Machine-learning estimates, not calculations

At the ML-predicted HSE06 level, Te on O's site next to interstitial Li in monoclinic HfO2 [P21/c] shows a pair binding energy at total charge +7 of -0.93 eV.